Within ML-DFT (r2SCAN), a Ti<sub>2</sub>Ga/aluminum nitride (000-1) Schottky junction is found to have an areal energy density of the interface of 1.7 J m⁻².

Within ML-DFT (r2SCAN), a niobium digermanide/AlGaSb<sub>2</sub> (001) Schottky junction is found to have an areal energy density of the interface of 1.2 J m⁻².

Within ML-DFT (r2SCAN), Ta2B on 6H-SiC(0001) is found to have an areal energy density of the interface of 2.5 J m⁻².

Within ML-DFT (r2SCAN), a ScSn<sub>2</sub>/aluminum antimonide (110) Schottky junction is found to have an areal energy density of the interface of 0.3 J m⁻².

Within ML-DFT (r2SCAN), a zirconium dodecaboride/silicon (111) Schottky junction is found to have an areal energy density of the interface of 1.3 J m⁻².

Within ML-DFT (r2SCAN), a tantalum digermanide/InGaAs<sub>2</sub> (110) Schottky junction is found to have an areal energy density of the interface of 1.1 J m⁻².

Within ML-DFT (r2SCAN), an ErAu/aluminum nitride (000-1) Schottky junction is found to have an areal energy density of the interface of 1.4 J m⁻².

a niobium monoboride/O-terminated diamond (110) Schottky junction was studied in ML-DFT (r2SCAN), where its areal energy density of the interface equals -1.8 J m⁻².

IrSn2 on GaN(10-10) was studied in ML-DFT (r2SCAN), where its areal energy density of the interface equals 1.7 J m⁻².

Within ML-DFT (r2SCAN), a PdSn/silicon (110) Schottky junction is found to have an areal energy density of the interface of 0.7 J m⁻².

a dinickel boride/silicon (111) Schottky junction, with P segregation was studied in ML-DFT (r2SCAN), where its areal energy density of the interface equals 0.3 J m⁻².

a CuZn/germanium (100) Schottky junction was studied in ML-DFT (r2SCAN), where its areal energy density of the interface equals 1.0 J m⁻².